All values below are estimates from a machine-learned model of what the named method would give, not calculations or measurements. Some random noise has been added.

With the ML-predicted DFT (r2SCAN) functional, the segregation energy for F at an interstitial site at the boundary between Si (110) and a film of PtAl2 (remark: an idealized interface) works out to -1.7 eV.
Entry for a pair made of a substitutional hydrogen atom and interstitial carbon in diamond-cubic Ge (Fd3̄m, no. 227): ML-predicted hybrid DFT (HSE06) complex binding energy for neutral pair from neutral constituents (positive = bound) = 3.2 eV.
Checked the ML-predicted hybrid DFT (HSE06) binding energy (positive = bound) for neutral pair from neutral constituents for Re<sub>Zn</sub>–Zr<sub>Zn</sub> in zinc-blende ZnSe (F-43m) and got about 1.43 eV.
ML-predicted hybrid DFT (HSE06) | Ru substituting for Ge next to an interstitial Ta atom in zinc-blende Si0.5Ge0.5 (ordered alloy phase) | binding energy of the complex for neutral pair from neutral constituents (energy released on pairing) | 1.7 eV
ML-predicted hybrid DFT (HSE06) puts the pair binding energy for neutral pair from neutral constituents (> 0 is attractive) for a Zr interstitial defect adjacent to Ga-site La in GaAs (gallium(III) arsenide) at 1.3 eV.
